## CsCaI2Br (P4/mmm)
ML-HSE results
estimated bandgap energy: 4.8 eV

## PdSrO3 (Cmcm, orthorhombic)
ML-HSE results
estimated bandgap energy: 2.2 eV